Compound, Symmetry, Functional, Thin-film piezo coefficient e31f (max.) [C/m²]
Li(H2SO3)(HSO3), "Pc, no. 7", ML-r2SCAN, 0.20